A fitted model's guesses for possibly hypothetical materials (not simulated directly).

With ML-r²SCAN, we obtain for Mg6AuIn (P-6m2) a Debye characteristic temperature of 277 K.
Calculations on Sc4ZrCu5 (P4/mmm, no. 123) with ML-r²SCAN yield a Debye characteristic temperature of 355 K.
With ML-r²SCAN+rVV10, we obtain for Ag2ScGaS4 (I-4, no. 82) a Debye characteristic temperature of 208 K.
Calculations on CsIr5S8 (C2/m, no. 12) with ML-r²SCAN+rVV10 yield a Debye characteristic temperature of 287 K.